# Predictions of a model fitted to DFT

Task: estimate the ML-r2SCAN result for an amorphous SiO2/HfO2 stack with an oxide layer whose cations are 50% calcium and 50% indium (remark: a learned potential made the glass; this method failed a lab check; the HfO2 is largely crystalline).
Answer: ΔVt -0.582 V

Q: What does ML-r2SCAN give for an amorphous SiO2/HfO2 stack with an oxide layer whose cations are 75% lithium and 25% strontium (remark: a learned potential made the glass; this method failed a lab check; the HfO2 is largely crystalline)?
A: The ΔVt is -0.965 V.

Q: What does ML-r2SCAN give for an amorphous SiO2/HfO2 stack with an oxide layer whose cations are 75% cesium and 25% promethium (remark: a learned potential made the glass; this method failed a lab check; the HfO2 is largely crystalline)?
A: The ΔVt is -1.821 V.

Task: estimate the ML-r2SCAN result for a-SiO2/a-HfO2 (Po oxide layer, 3.6×10¹⁴ cations cm⁻²) (remark: a learned potential made the glass; this method failed a lab check; the HfO2 is largely crystalline).
Answer: ΔVt -0.844 V